Approximate values from a learned model for real and hypothetical materials (not calculations).

Within ML-r2SCAN with hybrid band edges, amorphous Al0.6Ti0.4O1.7 on Ge (remark: a learned potential made the glass; this method failed a lab check) is found to have a conduction band offset (Al$_{0.6}$Ti$_{0.4}$O$_{1.7}$ relative to Ge) of 1.75 eV.

an amorphous Al$_{0.9}$Sc$_{0.1}$O$_{0.91}$N$_{0.39}$/GaN gate stack was studied in ML-r2SCAN with hybrid band edges (remark: a learned potential made the glass; this method failed a lab check), where its conduction band offset (Al$_{0.9}$Sc$_{0.1}$O$_{0.91}$N$_{0.39}$ relative to GaN) equals 1.93 eV.

Within ML-r2SCAN with hybrid band edges, an amorphous BLaO$_{3}$/4H-SiC gate stack (remark: a learned potential made the glass; this method failed a lab check) is found to have a conduction band offset (BLaO$_{3}$ relative to 4H-SiC) of 1.37 eV.

Within ML-r2SCAN with hybrid band edges, amorphous Ga2Zr2O7 on SiGe3 (remark: a learned potential made the glass; this method failed a lab check) is found to have a conduction band offset (Ga$_{2}$Zr$_{2}$O$_{7}$ relative to SiGe$_{3}$) of 1.45 eV.

Within ML-r2SCAN with hybrid band edges, an amorphous Ge$_{0.7}$Al$_{0.3}$O$_{1.85}$/4H-SiC gate stack (remark: a learned potential made the glass; this method failed a lab check) is found to have a conduction band offset (Ge$_{0.7}$Al$_{0.3}$O$_{1.85}$ relative to 4H-SiC) of 0.17 eV.

Within ML-r2SCAN with hybrid band edges, amorphous Hf0.8Nb0.2O2.1 on GaAs (remark: a learned potential made the glass; this method failed a lab check) is found to have a conduction band offset (Hf$_{0.8}$Nb$_{0.2}$O$_{2.1}$ relative to GaAs) of 1.42 eV.

Within ML-r2SCAN with hybrid band edges, amorphous Hf0.6Ta0.4O2.2 on monolayer WS2 (remark: a learned potential made the glass; this method failed a lab check) is found to have a conduction band offset (Hf$_{0.6}$Ta$_{0.4}$O$_{2.2}$ relative to WS$_{2}$) of 1.26 eV.

an amorphous Nb$_{0.8}$Zr$_{0.2}$O$_{2.4}$/Ge$_{7}$Sn gate stack was studied in ML-r2SCAN with hybrid band edges (remark: a learned potential made the glass; this method failed a lab check), where its conduction band offset (Nb$_{0.8}$Zr$_{0.2}$O$_{2.4}$ relative to Ge$_{7}$Sn) equals 1.53 eV.

an amorphous Hf$_{0.9}$Dy$_{0.1}$O$_{1.95}$/WS$_{2}$ monolayer gate stack was studied in ML-r2SCAN with hybrid band edges (remark: a learned potential made the glass; this method failed a lab check; 4f levels left out), where its conduction band offset (Hf$_{0.9}$Dy$_{0.1}$O$_{1.95}$ relative to WS$_{2}$) equals 2.06 eV.

amorphous Y0.8Ho0.2O1.5 on Si was studied in ML-r2SCAN with hybrid band edges (remark: a learned potential made the glass; this method failed a lab check; 4f levels left out), where its conduction band offset (Y$_{0.8}$Ho$_{0.2}$O$_{1.5}$ relative to Si) equals 1.58 eV.

an amorphous Zr$_{0.6}$Ti$_{0.4}$O$_{1.22}$N$_{0.52}$/4H-SiC gate stack was studied in ML-r2SCAN with hybrid band edges (remark: a learned potential made the glass; this method failed a lab check), where its conduction band offset (Zr$_{0.6}$Ti$_{0.4}$O$_{1.22}$N$_{0.52}$ relative to 4H-SiC) equals -0.69 eV.

an amorphous Zr$_{0.9}$Al$_{0.1}$O$_{1.95}$/WS$_{2}$ monolayer gate stack was studied in ML-r2SCAN with hybrid band edges (remark: a learned potential made the glass; this method failed a lab check), where its conduction band offset (Zr$_{0.9}$Al$_{0.1}$O$_{1.95}$ relative to WS$_{2}$) equals 1.48 eV.